Estimated by a model fitted to DFT

1. gallium monoarsenide, complex formed by Ni in an interstitial position and Mg at the Ga position: estimated HSE06 (remark: shallow levels aren't counted) transition level above valence band (+1/0) 0.37 eV
2. zinc monoxide, complex formed by K in an interstitial position and a missing Zn atom: surrogate HSE06 binding energy (positive if they attract) (v_Zn(-1) + K_i(+1) → v_Zn–K_i(0)) 1.83 eV
3. α-aluminum(III) oxide, complex formed by Mo at the Al position and As at the O position: ML-HSE06 (remark: shallow levels aren't counted) transition level above valence band (+2/+1) 2.56 eV
4. hafnium zirconate (space group Pc), complex formed by Ge at the Hf position and Be at the Hf position, ordered alloy structure: surrogate HSE06 binding energy (positive if they attract) (Be_Hf(0) + Ge_Hf(0) → Be_Hf–Ge_Hf(0)) 0.85 eV
5. ceria (CeO2) (space group Fm-3m), Lu on Ce's site next to interstitial Be: ML-HSE06 binding energy (positive if they attract) (Lu_Ce(-1) + Be_i(+1) → Lu_Ce–Be_i(0)) 0.62 eV
6. α-quartz germanium(IV) oxide, complex formed by Ti at the Ge position and Sc at the Ge position: surrogate HSE06 binding energy (positive if they attract) (Sc_Ge(-1) + Ti_Ge(0) → Sc_Ge–Ti_Ge(-1)) 0.09 eV
7. beta-gallium sesquioxide (space group C2/m), complex formed by S at the O position and Ba at the Ga position: ML-predicted HSE06 binding energy (positive if they attract) (Ba_Ga(-1) + S_O(0) → Ba_Ga–S_O(-1)) 0.06 eV
8. c-diindium trioxide, complex formed by Na in an interstitial position and W at the In position: estimated HSE06 (remark: shallow levels aren't counted) transition level above valence band (+4/+3) 2.23 eV
9. aluminium nitride, complex formed by Lu at the Al position and As at the N position: ML-estimated HSE06 (remark: shallow levels aren't counted) transition level above valence band (+2/+1) 0.98 eV
10. gallium mononitride, complex formed by Y at the Ga position and Si at the Ga position: surrogate HSE06 binding energy (positive if they attract) (between neutral defects) 0.14 eV
11. rutile tin(IV) oxide, complex formed by F at the O position and C at the Sn position: estimated HSE06 (remark: shallow levels aren't counted) transition level above valence band (+2/+1) 0.25 eV
12. rutile titanium(IV) oxide, interstitial Cr (Cr_i) diffusion, q=+6: ML-predicted r2SCAN migration barrier 0.91 eV